Cs2HgO2(001) [I4/mmm]/TmMg(110) [Pm-3m] interface / ML-r2SCAN+rVV10 (remark: this method failed a lab check) / work of separation 0.39 J/m^2
TmN(100) [Fm-3m]/Na2Te(111) [Fm-3m] interface / ML-r2SCAN+rVV10 (remark: this method failed a lab check) / work of separation 0.47 J/m^2